Estimates, from a fitted model

Columns: ML-estimated elastic constant C33 [GPa]; ML-estimated formation enthalpy [eV/atom]; ML-estimated Debye temperature [kelvins]; ML-estimated thermal conductivity [W/(m K)]
DyP2 = 168, -1.2, 359, 2.96
Ti0.73Te0.27O2 = 178, -2.7, 482, 2.13
CeRh2B2Ir = 300, -0.72, 424, 19.3
Tl2ZrF6 (P-3m1, No. 164) = 40.0, -3.0, 171, 0.99
Sr2HfTa2N6 = 313, -1.5, 417, 2.95
Tl3SbSe3 = 30.5, -0.35, 107, 0.318
B2GeMo5 = 397, -0.36, 484, 22.0